Estimated by a model fitted to DFT

Formula, Theory, Remark, Result
Ta2AlC(0001)/MnF2(100) junction, ML-r2SCAN+rVV10, this method failed a lab check: work of separation, work of interfacial separation 2.19 J/m^2
Au(001) deposited on LiF(001), ML-r2SCAN+rVV10, this method failed a lab check: a work of adhesion's change between two substrates, work of separation (WoS) 0.46 J/m^2
IrSi(010)/CuInS2(101) junction, ML-r2SCAN+rVV10, this method failed a lab check: work of separation, work of interfacial separation 1.76 J/m^2
InSb(111)A/PtS2(0001) junction, ML-r2SCAN+rVV10, -, work of interfacial separation 0.39 J/m^2
Im-3m Ta(110) on C2/m Ti8Se3(20-1), ML-r2SCAN+rVV10, -, work of interfacial separation 4.19 J/m^2
Fd-3m LaRh2(100) on F-43m CdS(100), ML-r2SCAN+rVV10, this method failed a lab check: work of separation, work of interfacial separation 1.96 J/m^2
AlTi4N3(0001)/ScGe2(010) junction, ML-r2SCAN+rVV10, -, work of interfacial separation 4.55 J/m^2
Fd-3m Ti2C(111) on Fm-3m NdTe(100), ML-r2SCAN+rVV10, -, work of interfacial separation 2.25 J/m^2
YGe3(010)/LaCuOS(102) junction, ML-r2SCAN+rVV10, this method failed a lab check: work of separation, work of interfacial separation 1.65 J/m^2
NiMnSb(110)/4H SiC(0001)A junction, ML-r2SCAN+rVV10, this method failed a lab check: work of separation, work of interfacial separation 3.11 J/m^2
YPtSb(100)/tetragonal BaTiO3(100) junction, ML-r2SCAN+rVV10, -, work of interfacial separation 1.31 J/m^2
PtSn(10-10)/IrSi(011) junction, ML-r2SCAN+rVV10, -, work of interfacial separation 2.63 J/m^2
F-43m ZrCoBi(110) on Pnma GeS(100), ML-r2SCAN+rVV10, -, work of interfacial separation 1.18 J/m^2
P63/mmc Hf(10-10) on Fm-3m LiI(100), ML-r2SCAN+rVV10, this method failed a lab check: work of separation, work of interfacial separation 0.82 J/m^2
Ni2In3(10-10)/cubic TaN(100) junction, ML-r2SCAN+rVV10, -, work of interfacial separation 1.9 J/m^2
R32 Ni3Se2(01-12) on P4/nmm BaHfN2(001), ML-r2SCAN+rVV10, this method failed a lab check: work of separation, work of interfacial separation 0.67 J/m^2